Crystal & Symmetry & System & Method & Remark & Result \\
\hline
InS & Pnnm & Bi incorporated on the S sublattice (BiS), growth conditions giving the lowest defect formation energy & ML-r²SCAN with HSE06 band edges & further charges may be stable & formation energy with Fermi level in mid gap 1.25 eV \\
LiGaSeS & Cc & P on S's site & an ML model of the study of a defect (r²SCAN+rVV10, against HSE06's band edges) & further charges may be stable & defect's formation energy in mid-gap, under the growth that favours it 1.02 eV \\